amorphous Al41Si33Hf14Zr12 oxynitride with 44% N; ML-r2SCAN with HSE06's shift (remark: a learned potential made the glass; this method failed a lab check); predicted Tauc gap 3.9 eV
Ba2HfF8 (Pnma), (001) surface; ML-r²SCAN; surface energy 0.5 J/m²
monolayer GaSe on CoSi2(110); ML-r2SCAN+rVV10 with HSE06 band edges (remark: this method failed a lab check); electron barrier 1.0 eV
Al3 Au1 Zr12 (P4/mmm); ML-r²SCAN; formation energy -0.3 eV per atom
As1 Cu1 F6 P2 (Pna2$_1$); ML-r2SCAN+rVV10; predicted band gap 3.0 eV
BaO-terminated BaSnO$_3$(001)/Pd(111) interface; ML-r2SCAN+rVV10 with HSE06 band edges; electron barrier 0.5 eV
PbHfO$_3$/LaSc$_x$Y$_{1-x}$O$_3$ (x = 0.25) on Sr$_{0.5}$Pb$_{0.5}$HfO$_3$(001); an ML model of a dielectric-dependent hybrid with spin–orbit coupling (remark: this method failed a lab check); electron barrier from the first layer into the second 2.6 eV
Bi2 Cs3 F9 (01$\bar{1}$2) (P$\bar{3}$m1); ML-r2SCAN+rVV10; surface energy 0.2 J/m²
amorphous silicon titanium aluminum oxynitride (Ti/(Si+Ti+Al) = 0.4, Al/(Si+Ti+Al) = 0.07, N/(N+O) = 0.12); ML-r²SCAN (remark: a learned potential made the glass); predicted gap with tail states 2.4 eV
crystalline HfNbN$_2$/a-HfSiO$_4$ interface; ML-r²SCAN (remark: a learned potential made the glass); unrelaxed work of separation 0.7 J/m²
In1 Nb1 O6 Sr2 (P2$_1$/c); ML-r²SCAN; electronic permittivity 4.3
a-La$_{0.46}$Si$_{0.38}$Al$_{0.16}$O$_{1.69}$; ML-r2SCAN with HSE06's shift (remark: a learned potential made the glass; this method failed a lab check); predicted Tauc gap 6.2 eV
Nd8MnCr7O24 (P-1), at 300 K; ML-r2SCAN+U; isotopically pure lattice thermal conductivity 7 W/(m K)
Ag1 Li1 Mo2 O12 V2 (P1); ML-HSE06, on the structure from r2SCAN+rVV10; electronic permittivity in HSE06 5.1
diamond-type C(110)/Ni(111) interface; ML-r2SCAN+rVV10 (remark: this method failed a lab check); work of separation 4.9 J/m²
ZnC$_6$H$_2$O$_4$S$_2$·2H$_2$O (P$\bar{1}$); ML-r2SCAN+rVV10 (remark: without LO-TO splitting); highest zone-center phonon 3494 cm⁻¹
K2PuV2O4F6 (I-4m2); ML-r²SCAN; predicted band gap 0.3 eV
TiW3 (Fm-3m), W migration by the vacancy mechanism, path: the easiest; ML-r2SCAN on a learned potential's paths; migration barrier 2.5 eV
As1 Ca1 O6 V1 (010) (Pnma), from the bulk band edges; ML-r²SCAN; ionization energy 7.8 eV
N1 Sb3 Sr6 (R$\bar{3}$); ML-r2SCAN+rVV10; formation energy -1.1 eV per atom
F4 Ni1 Pd1 (100) (P$\bar{1}$), from the bulk band edges; ML-r2SCAN+U; ionization energy 7.1 eV
Y (P6$_3$/mmc), isolated Au impurity; ML-r²SCAN; heat of solution from its element -1.1 eV
Bi1 Cu1 Sb2 (100) (I$\bar{4}$2d); ML-r2SCAN+rVV10; surface energy 0.5 J/m²
Al4 Mg18 Sn1 (Cmmm); ML-r²SCAN; shear modulus 24 GPa